Surrogate-model predictions for real and hypothetical materials:

compound & theory & remark & electron Schottky barrier [eV] \\
\hline
Mo$_3$Ga/AlGaN$_2$ (0001) interface & ML-r²SCAN with HSE06 band edges & this method failed a lab check & 1.5 \\
ScPd3 on ZnO(000-1) & ML-r²SCAN with HSE06 band edges & this method failed a lab check & 0.1 \\
AuCu/GaAs (110) interface & ML-r²SCAN with HSE06 band edges & this method failed a lab check & 0.8 \\
NiSb$_2$/6H-SiC (0001) interface & ML-r²SCAN with HSE06 band edges & this method failed a lab check & 1.1 \\
La$_2$Ni$_3$/InGaAs$_2$ (001) interface & ML-r²SCAN with HSE06 band edges & this method failed a lab check & -0.4 \\
NbGe$_2$/AlN (0001) interface & ML-r²SCAN with HSE06 band edges & this method failed a lab check & 2.6 \\
Ru$_2$Si/β-Ga$_2$O$_3$ (001) interface & ML-r²SCAN with HSE06 band edges & this method failed a lab check & 0.6 \\
LaS/GaAs (001) interface & ML-r²SCAN with HSE06 band edges & this method failed a lab check & 0.7 \\
FeNi/Si (110) interface & ML-r²SCAN with HSE06 band edges & this method failed a lab check & 0.5 \\
ScH$_2$/AlGaN$_2$ (000$\bar{1}$) interface & ML-r²SCAN with HSE06 band edges & this method failed a lab check & 1.4 \\
HfSn on c-BN(110) & ML-r²SCAN with HSE06 band edges & this method failed a lab check & 3.1 \\
Pt$_3$Sn/N-terminated diamond (110) interface & ML-r²SCAN with HSE06 band edges & this method failed a lab check & 2.4 \\
Y3Ge5 on O-terminated diamond(001) & ML-r²SCAN with HSE06 band edges & this method failed a lab check & 3.7 \\
ScZn/Si (001) interface, with Y segregated at the interface & ML-r²SCAN with HSE06 band edges & this method failed a lab check & 0.1 \\
Zr$_2$Ga/Si (001) interface & ML-r²SCAN with HSE06 band edges & this method failed a lab check & 0.2 \\
Mg5Ga2 on ZnO(000-1) & ML-r²SCAN with HSE06 band edges & this method failed a lab check & -0.1 \\
VIr/Si (111) interface & ML-r²SCAN with HSE06 band edges & this method failed a lab check & 0.6 \\
ScCu$_2$Ga/InAlAs$_2$ (110) interface & ML-r²SCAN with HSE06 band edges & this method failed a lab check & 0.3 \\
Rh$_3$Se$_8$/GaP (001) interface & ML-r²SCAN with HSE06 band edges & this method failed a lab check & 1.3 \\
Hf$_2$Si/β-Ga$_2$O$_3$ (100) interface & ML-r²SCAN with HSE06 band edges & this method failed a lab check & 0.1 \\
ScPt/H-terminated diamond (001) interface & ML-r²SCAN with HSE06 band edges & this method failed a lab check & 4.5 \\
NbRh/ZnSe (110) interface & ML-r²SCAN with HSE06 band edges & this method failed a lab check & 0.8 \\
WSi$_2$/H-terminated diamond (001) interface & ML-r²SCAN with HSE06 band edges & this method failed a lab check & 4.9 \\
VPd$_3$/GaP (001) interface & ML-r²SCAN with HSE06 band edges & this method failed a lab check & 1.3 \\
TiRu on BeTe(110) & ML-r²SCAN with HSE06 band edges & this method failed a lab check & 1.6 \\
Ir$_2$Si/ZnO (0001) interface & ML-r²SCAN with HSE06 band edges & this method failed a lab check & -0.6 \\
IrTe$_2$/AlN (10$\bar{1}$0) interface & ML-r²SCAN with HSE06 band edges & this method failed a lab check & 3.1 \\
LaZn/GaP (110) interface & ML-r²SCAN with HSE06 band edges & this method failed a lab check & 1.1 \\
Ir$_2$P/3C-SiC (110) interface & ML-r²SCAN with HSE06 band edges & this method failed a lab check & 0.6 \\
V$_3$B$_2$/F-terminated diamond (001) interface & ML-r²SCAN with HSE06 band edges & this method failed a lab check & 0.9 \\
VP4 on Ge(001) & ML-r²SCAN with HSE06 band edges & this method failed a lab check & 0.5 \\
Re/GaN (0001) interface & ML-r²SCAN with HSE06 band edges & this method failed a lab check & 1.3 \\